Estimated by a model fitted to DFT

Crystal & Method & Remark & Result \\
\hline
I41md TaP(103) on I41/a CaWO4(112) & ML-r2SCAN+rVV10 & this method failed a lab check: work of separation & ideal work of separation (W$_{sep}$) 0.87 J/m² \\
V$_2$GaC(0001) on an Y$_2$BiO$_2$(103) substrate & ML-r2SCAN+rVV10 & - & ideal work of separation (W$_{sep}$) 2.55 J/m² \\
TmAu(110) on an AlPO$_4$(10$\bar{1}$0) substrate & ML-r2SCAN+rVV10 & this method failed a lab check: work of separation & ideal work of separation (W$_{sep}$) 1.68 J/m² \\
YRh$_2$(100) on a Hf$_2$Ge(101) substrate & ML-r2SCAN+rVV10 & - & ideal work of separation (W$_{sep}$) 3.75 J/m² \\
film of Li(110) on YSi(010) & ML-r2SCAN+rVV10 & this method has passed no lab check, and failed one on pairs that react & separation work 1.24 J/m² \\
Ta$_2$N(10$\bar{1}$0) on a FePt(101) substrate & ML-r2SCAN+rVV10 & - & ideal work of separation (W$_{sep}$) 4.06 J/m² \\
YbSi$_2$(10$\bar{1}$1) on a Mg(10$\bar{1}$0) substrate & ML-r2SCAN+rVV10 & - & ideal work of separation (W$_{sep}$) 1.42 J/m² \\
NdPt$_2$(100) on a tetragonal BaTiO$_3$(100) substrate & ML-r2SCAN+rVV10 & this method failed a lab check: work of separation & ideal work of separation (W$_{sep}$) 2.89 J/m² \\
Rh(100) on a LaGaO$_3$(100) substrate & ML-r2SCAN+rVV10 & this method failed a lab check: work of separation & ideal work of separation (W$_{sep}$) 1.84 J/m² \\
Sc$_3$InN(111) on a ZrB$_{12}$(111) substrate & ML-r2SCAN+rVV10 & - & ideal work of separation (W$_{sep}$) 5.88 J/m² \\
YbSi$_2$(10$\bar{1}$1) on an Al(100) substrate & ML-r2SCAN+rVV10 & - & ideal work of separation (W$_{sep}$) 1.5 J/m² \\
fcc Co(111) on a NiSi$_2$(110) substrate & ML-r2SCAN+rVV10 & - & ideal work of separation (W$_{sep}$) 3.82 J/m² \\
Fm-3m SrS(100) on R3m RbIO3(11-20) & ML-r2SCAN+rVV10 & - & ideal work of separation (W$_{sep}$) 0.51 J/m² \\
Cd(0001) on a VH$_2$(111) substrate & ML-r2SCAN+rVV10 & - & ideal work of separation (W$_{sep}$) 1.34 J/m² \\
Li(110) on Ti-ended PbTiO3(100) (tetragonal perovskite structure) & ML-r2SCAN+rVV10 & this method failed a lab check: a work of adhesion's change between two substrates & separation work 1.98 J/m² \\
Pd$_3$Sn(110) on a Ni$_3$N(0001) substrate & ML-r2SCAN+rVV10 & - & ideal work of separation (W$_{sep}$) 3.39 J/m² \\